Estimates for ideal, clean interfaces

| formula | theory | W_sep [J m-2] |
|---|---|---|
| HfSiS(001) [P4/nmm]/LaSb(100) [Fm-3m] | ML-estimated r2SCAN+rVV10 | 0.45 |